According to ML-DFT-HSE06, the (100) surface of cubic CoTeCl (space group P213, cubic) (from the bulk band edges) has an E_vac − E_VBM of 6.12 eV.
According to ML-DFT-r2SCAN, the (10-10) surface of hexagonal La3CuSnS7 (space group P63, hexagonal) (from the bulk band edges) has an E_vac − E_VBM of 5.60 eV.
At the ML-DFT-r2SCAN level, the (001) surface of Y2TiO5 (space group C2/c) (from the bulk band edges) shows an E_vac − E_VBM of 5.71 eV.
At the ML-DFT-r2SCAN level, the (11-20) surface of trigonal Li2GaAlO4 (space group P-3m1, trigonal) (from the bulk band edges) shows an E_vac − E_VBM of 6.56 eV.
At the ML-DFT-HSE06 level, the (110) surface of cubic GaVO4 (space group F-43m, cubic) (from the bulk band edges) shows an E_vac − E_VBM of 10.09 eV.
According to ML-DFT-HSE06, the (10-12) surface of hexagonal NaGd3GeS7 (space group P63, hexagonal) (from the bulk band edges) has an E_vac − E_VBM of 5.74 eV.
According to ML-DFT-HSE06, the (104) surface of tetragonal Y3Ta2N5Se2 (space group P4/mmm, tetragonal) (from the bulk band edges) has an E_vac − E_VBM of 4.93 eV.
At the ML-DFT-HSE06 level, the (2-30) surface of Cs6Be8O11 (space group P-1) (from the bulk band edges) shows an E_vac − E_VBM of 4.12 eV.
At the ML-DFT-HSE06 level, the (221) surface of Sr4Re3O10 (space group Cmce) (from the bulk band edges) shows an E_vac − E_VBM of 4.30 eV.
According to ML-DFT-r2SCAN, the (010) surface of orthorhombic Li2AcReN4 (space group Pmn21, orthorhombic) (from the bulk band edges) has an E_vac − E_VBM of 4.62 eV.
At the ML-DFT-HSE06 level, the (11-20) surface of NaSrBr3 (space group R3c) (from the bulk band edges) shows an E_vac − E_VBM of 8.04 eV.
According to ML-r2SCAN+U, the (100) surface of BaMo2O2(As2O7)2 (space group P21/c) (from the bulk band edges) has an E_vac − E_VBM of 8.30 eV.
According to ML-DFT-HSE06, the (001) surface of AgGeGaO4 (space group Imma) (from the bulk band edges) has an E_vac − E_VBM of 6.42 eV.
At the ML-DFT-HSE06 level, the (100) surface of orthorhombic RbTaO3 (space group Pbcm, orthorhombic) (from the bulk band edges) shows an E_vac − E_VBM of 6.10 eV.
According to ML-r2SCAN+U, the (100) surface of orthorhombic KNa2AgO3 (space group Pnma, orthorhombic) (from the bulk band edges) has an E_vac − E_VBM of 3.50 eV.
According to ML-r2SCAN+rVV10, the (110) surface of cubic BaO (space group Pm-3m, cubic) (from the bulk band edges) has an E_vac − E_VBM of 3.03 eV.
At the ML-r2SCAN+rVV10 level, the (001) surface of monoclinic Hg2CaSe2Br2 (space group P21/c, monoclinic) (from the bulk band edges) shows an E_vac − E_VBM of 6.62 eV.
According to ML-r2SCAN+U+rVV10, the (10-10) surface of Na4Ce2Cr2Cl15 (space group P6322) (from the bulk band edges) has an E_vac − E_VBM of 5.12 eV.
According to ML-DFT-r2SCAN, the (140) surface of In4AsP3 (space group Amm2) (from the bulk band edges) has an E_vac − E_VBM of 5.22 eV.
At the ML-DFT-HSE06 level, the (111) surface of MoS3 (space group P-421m) (from the bulk band edges) shows an E_vac − E_VBM of 5.69 eV.
At the ML-DFT-r2SCAN level, the (112) surface of CoScCrO4 (space group P4122) (from the bulk band edges) shows an E_vac − E_VBM of 5.29 eV.
According to ML-r2SCAN+U, the (010) surface of MgNiO2 (space group Cmcm) (from the bulk band edges) has an E_vac − E_VBM of 4.76 eV.
At the ML-DFT-r2SCAN level, the (111) surface of cubic Sc2Ge2O7 (space group Fd-3m, cubic) (from the bulk band edges) shows an E_vac − E_VBM of 7.42 eV.
At the ML-r2SCAN+U+rVV10 level, the (1-10) surface of triclinic CoSb2Se2O4F12 (space group P-1, triclinic) (from the bulk band edges) shows an E_vac − E_VBM of 8.52 eV.